Machine-learning estimates, not calculations

With estimated HSE06, we obtain for Nb on Zr's site next to Nb on Zr's site in monoclinic ZrO2 (remark: shallow levels aren't counted) a location of ε(0/-1) above the valence band edge of 4.4 eV. Calculations on a vacancy on the carbon site beside substitutional titanium on the carbon sublattice in diamond with ML-HSE06 (remark: shallow levels aren't counted) yield a ε(-1/-2) above the valence band maximum of 3.23 eV.